Task: estimate the ML-r2SCAN meta-GGA result for orthorhombic Au3K2 (Immm).
Answer: avg. Im ε_inter for λ from 800 to 2500 nm 8.9